Neural-network predictions for real and hypothetical materials

VCrGe₂ (P2₁) by ML-r2SCAN meta-GGA -> shear modulus G 83 GPa
In₅Cu₃Au₃S₁₂ (C2/m) by ML-r2SCAN meta-GGA -> shear modulus G 22.5 GPa
La₇Ho₂MgSi₆ (Immm) by ML-r2SCAN meta-GGA -> shear modulus G 35.3 GPa
ZnSnF4 (P-1) by ML-r2SCAN meta-GGA -> shear modulus G 22.0 GPa
GaSnTaS₅ (P2₁/c) by ML-r2SCAN+rVV10 -> shear modulus G 17.9 GPa
CoBO3 (R-3c) by ML-r2SCAN meta-GGA -> shear modulus G 159 GPa
MgNiPd₂O₆ (Cmmm) by ML-r2SCAN meta-GGA -> shear modulus G 79 GPa
cadmium peroxide (Pa3̄) by ML-r2SCAN+U -> shear modulus G 40.5 GPa
CuNi₂S₄ (F4̄3m) by ML-r2SCAN meta-GGA -> shear modulus G 38.4 GPa
Ge(YF₄)₂ (C2/m) by ML-r2SCAN+U+rVV10 -> shear modulus G 35.4 GPa
La₂CuS₄ (P2₁/c) by ML-r2SCAN+rVV10 -> shear modulus G 28.5 GPa
LaOsIrRh2 (I-4m2) by ML-r2SCAN meta-GGA -> shear modulus G 59 GPa
K₂CeSn₂BiSe₈ (P3) by ML-r2SCAN meta-GGA -> shear modulus G 10.5 GPa
Mn₄InTeO₉ (C2) by ML-r2SCAN meta-GGA -> shear modulus G 46.6 GPa
CsCaFe4As4 (P4/mmm) by ML-r2SCAN meta-GGA -> shear modulus G 27.1 GPa
SrMgPtO4 (P-1) by ML-r2SCAN+D4 -> shear modulus G 45.3 GPa